Machine-learning estimates, not calculations

1. cubic indium antimonide (111)A/cubic cadmium telluride (111)A: ML-r2SCAN+rVV10 work of separation W_sep 0.66 J m⁻²
2. cubic lanthanum nitride (100)/trigonal BaMg2P2(0001): ML-r2SCAN+rVV10 work of separation W_sep 1.31 J m⁻²
3. fluorite-type nickel disilicide (111)/cubic iron rhodium (110): ML-r2SCAN+rVV10 work of separation W_sep 3.2 J m⁻²
4. tetragonal Ta3B2(111)/titanium disilicide (001) [Cmcm]: ML-r2SCAN+rVV10 work of separation W_sep 4.31 J m⁻²
5. Im-3m Nb(110) on Im-3m W(100): ML-r2SCAN+rVV10 work of separation W_sep 5.31 J m⁻²
6. CsCl-type SmRh(110)/rhombohedral indium fluoride (0001): ML-r2SCAN+rVV10 (remark: this method failed a lab check: work of separation) work of separation W_sep 2.4 J m⁻²
7. hexagonal Ti2InN(0001)/hexagonal BaAgSb(0001): ML-r2SCAN+rVV10 (remark: this method failed a lab check: work of separation) work of separation W_sep 0.66 J m⁻²
8. cubic yttrium dodecaboride (110)/rhombohedral indium fluoride (10-14): ML-r2SCAN+rVV10 (remark: this method failed a lab check: work of separation) work of separation W_sep 2.63 J m⁻²
9. hexagonal magnesium(0001)/tetragonal Pd4Se(110): ML-r2SCAN+rVV10 work of separation W_sep 3.38 J m⁻²
10. hexagonal Pt2Si3(0001)/hexagonal tantalum disulfide (0001): ML-r2SCAN+rVV10 work of separation W_sep 1.26 J m⁻²
11. cubic ruthenium aluminide (110)/rhombohedral gallium oxide (0001): ML-r2SCAN+rVV10 (remark: this method failed a lab check: work of separation) work of separation W_sep 1.7 J m⁻²
12. vanadium(110)/nickel germanide (011) stack: ML-r2SCAN+rVV10 (remark: this method has passed no lab check, and failed one on pairs that react) work of separation W_sep 3.81 J m⁻²